Neural-network predictions for known or invented materials (not simulated directly)

Zn$_{2}$HgTe$_{3}$ (space group Cmc2$_{1}$)
functional: ML-r²SCAN
electronic permittivity by r2SCAN: 9.0

HgZnS$_{2}$ (space group Pmn2$_{1}$)
functional: ML-HSE06
electronic permittivity: 6.34

La$_{7}$YSn$_{4}$Se$_{16}$ (space group C2)
functional: ML-r²SCAN and r²SCAN+rVV10
electronic permittivity: 9.6

Ba$_{7}$SrCaGe$_{12}$O$_{15}$(CN$_{2}$)$_{6}$N$_{8}$ (space group P1)
functional: ML-PBE0
electronic permittivity: 3.24

BaSr$_{3}$ZnO$_{5}$ (space group Cmcm)
functional: ML-r²SCAN
electronic permittivity by r2SCAN: 3.74

MnFeBr$_{4}$ (space group P$\bar{3}$)
functional: ML-HSE06, on the structure from r²SCAN+U+rVV10
electronic permittivity in HSE06: 3.69

Sr$_{2}$CoRuO$_{6}$ (space group P4/mbm)
functional: ML-HSE06
electronic permittivity: 7.20

Cd$_{2}$Si$_{2}$N$_{3}$P (space group C2)
functional: ML-r²SCAN
electronic permittivity by r2SCAN: 6.34